Learned estimates of DFT results for real and hypothetical materials (not first-principles results).

At the ML-DFT (r2SCAN) level, Nb6C4As [Cmcm] shows a formation energy of -0.69 eV per atom. At the ML-r2SCAN+rVV10 with HSE06 band edges level, ruthenium aluminide (110)/zirconium nitride chloride monolayer (remark: this method failed a lab check) shows an n-type Schottky barrier of 0.16 eV.